Neural-network predictions for materials that may not exist.

We ran ML-r2SCAN meta-GGA on B2 Ca3 O8 Pt1 in C2/m, No. 12 and found that its ΔHf is -2.58 eV atom⁻¹.
We ran ML-r2SCAN meta-GGA on Mn3 N8 Ta1 Zn1 in R-3m, No. 166 and found that its ΔHf is -0.27 eV atom⁻¹.
We ran ML-r2SCAN meta-GGA on Bi1 C2 Cu1 Nb4 in P-6m2, No. 187 and found that its ΔHf is -0.32 eV atom⁻¹.
When AgNaWO2F4 in P4/nmm is calculated with ML-r2SCAN meta-GGA, the ΔHf is -2.37 eV atom⁻¹.
When Ca6 O32 Ti9 Zn8 in R-3m, No. 166 is calculated with ML-r²SCANh, the ΔHf is -2.91 eV atom⁻¹.
When At2 Ba7 H12 in P-6, No. 174 is calculated with ML-r2SCAN meta-GGA, the ΔHf is -0.82 eV atom⁻¹.
We ran ML-r2SCAN meta-GGA on Al2 Ba2 O6 Zn1 in C2/m, No. 12 and found that its ΔHf is -2.89 eV atom⁻¹.
We ran ML-r2SCAN meta-GGA on As8 Cr6 Dy6 Ni8 Sb3 in P1, No. 1 and found that its ΔHf is -0.76 eV atom⁻¹.
When Hg2 K6 Na2 O5 Rb1 in R-3m, No. 166 is calculated with ML-DFT-LDA, the ΔHf is -1.13 eV atom⁻¹.
We ran ML-r²SCAN+rVV10 on Cs11 S15 Se8 Sn7 Tl7 in P-1, No. 2 and found that its ΔHf is -0.92 eV atom⁻¹.
When PrY3Zn4 in P4/mmm is calculated with ML-r2SCAN meta-GGA, the ΔHf is -0.36 eV atom⁻¹.
We ran ML-r2SCAN meta-GGA on Ge1 La3 Li3 Ni2 in P-62m, No. 189 and found that its ΔHf is -0.30 eV atom⁻¹.
We ran ML-r2SCAN meta-GGA on Ag3 Cl1 S1 in Cccm, No. 66 and found that its ΔHf is -0.31 eV atom⁻¹.
When Ca1 F1 S3 Sb1 in C2/m, No. 12 is calculated with ML-HSE06+D3, the ΔHf is -1.44 eV atom⁻¹.
When CsGaHP3O10 in P2/c is calculated with ML-r2SCAN meta-GGA, the ΔHf is -2.27 eV atom⁻¹.
When Mn1 Ru2 Se5 in C2/m, No. 12 is calculated with ML-r²SCAN+rVV10, the ΔHf is -0.48 eV atom⁻¹.
When Hf4 Mn1 Sb2 in I4/mcm, No. 140 is calculated with ML-r2SCAN meta-GGA, the ΔHf is -0.48 eV atom⁻¹.
When Sc3 Se1 Te3 in P-1, No. 2 is calculated with ML-r2SCAN meta-GGA, the ΔHf is -1.57 eV atom⁻¹.
We ran ML-r2SCAN meta-GGA on AlMo3O6 in R32 and found that its ΔHf is -2.15 eV atom⁻¹.
When Al3 Au4 Ca2 Ga1 in P-4m2, No. 115 is calculated with ML-r2SCAN meta-GGA, the ΔHf is -0.67 eV atom⁻¹.
We ran ML-r2SCAN meta-GGA on CdPtSe2 in P-1 and found that its ΔHf is -0.48 eV atom⁻¹.
When Cu5 Mg6 Pt1 in Cmmm, No. 65 is calculated with ML-r2SCAN meta-GGA, the ΔHf is -0.21 eV atom⁻¹.
We ran ML-r2SCAN meta-GGA on Bi2 Cs6 Mg17 P3 in P-62m, No. 189 and found that its ΔHf is -0.30 eV atom⁻¹.
We ran ML-GGA-PBEsol on C1 Mo2 in P6_3mc, No. 186 and found that its ΔHf is -0.11 eV atom⁻¹.